These calculated values have been blurred a little, so none is exact.

The (+/−) level relative to the valence band maximum that approximate DFT-HSE06 assigns to the magnesium–hydrogen complex (Mg_Zr–H_i) in m-zirconium(IV) oxide (remark: the host may rearrange around Mg_Zr–H_i(+1)) is 0.6 eV.
For the phosphorus–vacancy complex (P_Si–Vac_O) in hafnium(IV) silicate (I4_1/amd), the approximate DFT-HSE06 (−/3−) level relative to the valence band maximum is about 5.33 eV.
Approximate DFT-HSE06 predicts the (+/0) level relative to the valence band maximum for As on C's site next to Mg on C's site in C (Fd-3m) to be 2.46 eV.
The (+/0) level relative to the valence band maximum that approximate DFT-HSE06 assigns to Hf on Al's site next to a vacancy of O in α-Al2O3 (R-3c) is about 5.4 eV.
This section concerns the carbon–vacancy complex (C_N–Vac_B) in hexagonal boron nitride (remark: C_N–v_B(+2) can rearrange into a lower defect; C_N–v_B(+1) can rearrange into a lower defect; C_N–v_B can rearrange into a lower defect), whose (2+/+) level relative to the valence band maximum in approximate DFT-r2SCAN is about 1.6 eV.
The (6+/5+) level relative to the valence band maximum for the fluorine–nitrogen complex (F_O–N_O) in ferroelectric orthorhombic hafnium(IV) oxide (remark: the host may rearrange around F_O–N_O(+6); F_O–N_O(+6) may not be converged; F_O–N_O(+5) may not be converged), according to approximate DFT-HSE06, is about 0.75 eV.
The table lists the approximate PBE0 (0/−) level relative to the valence band maximum for the hafnium–silicon complex (Hf_Al–Si_Al) in theta-aluminum(III) oxide (C2/m) as about 6.3 eV.
Approximate PBE0 puts the (+/0) level relative to the valence band maximum for the carbon–zirconium complex (C_N–Zr_Al) in wurtzite aluminium nitride (P6_3mc) at 1.37 eV.
The approximate DFT-r2SCAN data give the (+/0) level relative to the valence band maximum for the strontium–vacancy complex (Sr_La–Vac_La) in A-type lanthanum sesquioxide (remark: Sr_La–v_La(+1) can rearrange into a lower defect; the host may rearrange around Sr_La–v_La(+1); a lower state of Sr_La–v_La(+1) may be missing; the host may rearrange around Sr_La–v_La(0)) as about 0.1 eV.
